Estimated by a model fitted to DFT

P63/mmc Hf3Al3C5(0001) on Pm-3m ZrRu(100) was studied in surrogate r2SCAN+rVV10, where its work of separation equals 4.41 J m⁻². Within surrogate r2SCAN+rVV10, fcc Ag(110)/orthorhombic ZrGeTe₄(010) (remark: this method failed a lab check: work of separation) is found to have a work of separation of 0.76 J m⁻². P4/mmm CoPt(001) on Im-3m Na(100) was studied in surrogate r2SCAN+rVV10, where its work of separation equals 1.95 J m⁻². tetragonal Ta₂B(101)/tetragonal TeO₂(101) was studied in surrogate r2SCAN+rVV10 (remark: this method failed a lab check: work of separation), where its work of separation equals 4.1 J m⁻². Heusler Co₂MnSn(100)/rutile IrO₂(110) was studied in surrogate r2SCAN+rVV10, where its work of separation equals 3.67 J m⁻². tetragonal Sr₄As₂O(001)/tetragonal BiOCl(001) was studied in surrogate r2SCAN+rVV10, where its work of separation equals 0.42 J m⁻². Within surrogate r2SCAN+rVV10, Bi(0001) on top of Sr-terminated SrMoO₃(001) (cubic perovskite structure) (remark: this method has passed no lab check, and failed one on pairs that react) is found to have a work of separation of 0.71 J m⁻². tetragonal NbAs(103)/M'-GdTaO₄(010) was studied in surrogate r2SCAN+rVV10 (remark: this method failed a lab check: work of separation), where its work of separation equals 0.89 J m⁻². Within surrogate r2SCAN+rVV10, Al3Sc(111) on B-ended ReB2(0001) (rhenium diboride structure) (remark: this method has passed no lab check, and failed one on pairs that react) is found to have a work of separation of 2.51 J m⁻². Ti(0001) on top of LiCl(110) (rock salt structure) was studied in surrogate r2SCAN+rVV10 (remark: this method failed a lab check: a work of adhesion's change between two substrates), where its work of separation equals 0.95 J m⁻². Within surrogate r2SCAN+rVV10, hexagonal K₃Sb(0001)/trigonal CaZn₂P₂(0001) is found to have a work of separation of 0.48 J m⁻². cubic LaPt₂(110)/mullite-type Bi₂Al₄O₉(100) was studied in surrogate r2SCAN+rVV10 (remark: this method failed a lab check: work of separation), where its work of separation equals 1.74 J m⁻². Within surrogate r2SCAN+rVV10, tetragonal BaNb₄O₆(001)/cubic VN(100) is found to have a work of separation of 2.05 J m⁻². Within surrogate r2SCAN+rVV10, cubic PtAl(110)/cubic YB₆(110) is found to have a work of separation of 3.15 J m⁻². Within surrogate r2SCAN+rVV10, P21/c La2SiO5(010) on C2/m ZnV2O6(10-1) is found to have a work of separation of 0.9 J m⁻². fcc Ag(100)/cubic Cu₃NbSe₄(100) was studied in surrogate r2SCAN+rVV10 (remark: this method failed a lab check: work of separation), where its work of separation equals 1.05 J m⁻².